| Crystal | Symmetry | Case | Functional | Remark | Result |
|---|---|---|---|---|---|
| FrGa₉HS₉Br₁₁ | P2₁/c | - | ML-r2SCAN+rVV10 | - | hole eff. mass 8.9 m0 |
| 41SiO₂–35SrO–24ZrO₂ glass (mol%) | - | - | ML-r2SCAN with HSE06's shift | a learned potential made the glass; this method failed a lab check | estimated Tauc optical gap 5.68 eV |
| boron in titanium at 500 K | - | - | ML-r2SCAN meta-GGA | - | Gibbs free energy of grain boundary segregation -0.42 eV |
| Ti₂VTe₄ | Cm | - | ML-HSE06 hybrid DFT | - | estimated band gap 0.16 eV |
| TaTe₄Br (2L) | - | - | ML-r2SCAN+rVV10 | this method failed a lab check | work of separation 0.300 J m-2 |
| magnesium in aluminum at 550 K | - | - | ML-r2SCAN meta-GGA | - | Gibbs free energy of grain boundary segregation -0.32 eV |
| ScAsS3 | P21/c | - | ML-r2SCANh | - | high-frequency dielectric constant ε_∞ 6.97 |
| 66.7SiO₂–33.3La₂O₃ glass (mol%) | - | - | ML-r2SCAN with HSE06's shift | a learned potential made the glass; this method failed a lab check | estimated Tauc optical gap 6.23 eV |
| ScLi₄Te₇ | P-3m1 | neutral Li vacancy defect, under lithium-rich conditions | ML-r2SCAN+rVV10 | - | formation energy E_f 2.21 eV |
| glassy Fe₅₉Co₃₁B₁₀ | - | - | ML-r2SCAN meta-GGA | a learned potential made the glass | energy of formation ΔE_f 0.05 eV atom⁻¹ |
| Zr₄FePt | P4/mcc | - | ML-r2SCAN meta-GGA | - | plasma frequency 2.30 eV |
| SiPF7 | Pmn21 | (100) surface | ML-r2SCAN+rVV10 | - | ionization potential (IP) 8.37 eV |
| Rb₃NpF₄(FH)₂·3H₂O(100) slab | C2/c | from the bulk band edges | ML-HSE06 hybrid DFT | - | ionization potential (IP) 4.14 eV |
| VIr₃–BP (001) interface | - | - | ML-r2SCAN meta-GGA | - | specific interface energy γ_i 1.66 J m-2 |
| BaBi₃O₄SeI | P4/nmm | - | ML-r2SCAN meta-GGA | - | modulus of elasticity in shear 27.0 GPa |
| amorphous B54Si38Ga8 oxide | - | - | ML-r2SCAN meta-GGA | a learned potential made the glass | DC dielectric constant 3.87 |
| CoB (001) (Pnma) contact on Ga₂O₃ (01-12) (R-3c) | - | - | ML-r2SCAN+rVV10 with HSE06 band edges | this method failed a lab check | electron injection barrier 1.09 eV |
| I41md NbP(001) on Fm-3m CaF2(111) | - | - | ML-r2SCAN+rVV10 | this method failed a lab check | work of separation 0.88 J m-2 |
| Ge₂PaO₆ | C2/c | - | ML-r2SCAN+U and HSE06 | - | high-frequency dielectric constant ε_∞ 3.32 |
| NaFe₄Si₄ | P4₂/n | - | ML-r2SCAN meta-GGA | - | modulus of elasticity in shear 67 GPa |
| Ge₁₉Sb₂₉Sn₁₇S₃₅ glass | - | - | ML-r2SCAN+rVV10 | a learned potential made the glass | elastic modulus 33.3 GPa |
| elemental selenium(001) slab | I4/mmm | - | ML-r2SCAN+D4 | - | specific surface energy 0.13 J m-2 |
| K₂Th₂O₅ | Pnna | - | ML-r2SCAN meta-GGA | without LO-TO splitting | highest Γ-point phonon frequency 621 cm⁻¹ |
| MgNi₄B₄ | P4₂/n | neutral Ni vacancy defect, under nickel-rich conditions | ML-r2SCAN meta-GGA | - | formation energy E_f 1.92 eV |
| zirconium in platinum at 800 K | - | - | ML-r2SCAN meta-GGA | - | Gibbs free energy of grain boundary segregation -0.15 eV |
| BaNiF₆ (10-10) (R-3m) deposited on InSe (0001) (P6₃/mmc) | - | - | ML-r2SCAN+rVV10 with HSE06 band edges | - | valence band offset (BaNiF₆ relative to InSe) -3.58 eV |
| K₃SiTe₃ | P2₁/c | - | ML-r2SCAN+rVV10 | - | bulk elastic modulus 17.3 GPa |
| Sn (100)–Sb₂O₃ (100) interface | - | - | ML-r2SCAN+rVV10 with HSE06 band edges | - | electron injection barrier 1.25 eV |
| BN (110) (F-43m) with a GdGaO₃ (110) (Pnma) overlayer | - | - | ML-r2SCAN+rVV10 | this method failed a lab check | work of separation 1.87 J m-2 |
| HfSc6NbPt2C4 | I-4m2 | (001) surface | ML-r2SCAN meta-GGA | - | specific surface energy 1.49 J m-2 |
| 29B₂O₃–50.3HfO₂–20.6ZrO₂ glass (mol%) | - | - | ML-r2SCAN+rVV10 | a learned potential made the glass | gravimetric density 5.89 g cm⁻³ |
| Al₀.₈₄La₀.₁₆O₁.₀₅₄N₀.₂₉₇ glass | - | - | ML-HSE06 hybrid DFT | a learned potential made the glass | estimated bandgap with tail states 4.11 eV |